Machine-learning estimates (not first-principles results):

Calculations on a monoclinic LuTaO<sub>4</sub>(11-1)/rhombohedral GeSb<sub>2</sub>Te<sub>4</sub>(0001) junction with ML-r2SCAN+rVV10 with HSE06 band edges yield a valence band offset ΔE<sub>v</sub> (positive if lower in the substrate) of -3.50 eV.

With ML-r2SCAN+rVV10 with HSE06 band edges, we obtain for a cubic BN(100)/rhombohedral AgScO<sub>2</sub>(01-12) junction a valence band offset ΔE<sub>v</sub> (positive if lower in the substrate) of 0.75 eV.

With ML-r2SCAN+rVV10 with HSE06 band edges, we obtain for a trigonal Ho<sub>2</sub>O<sub>2</sub>Se(0001)/orthorhombic RuAl<sub>2</sub>(111) junction, coincidence cell 3 (remark: 4f levels left out) a valence band offset ΔE<sub>v</sub> (positive if lower in the substrate) of -2.24 eV.

With ML-r2SCAN+rVV10 with HSE06 band edges, we obtain for an orthorhombic Bi<sub>2</sub>GeO<sub>5</sub>(100)/tetragonal GeO<sub>2</sub>(100) junction, coincidence cell 2 a valence band offset ΔE<sub>v</sub> (positive if lower in the substrate) of 0.17 eV.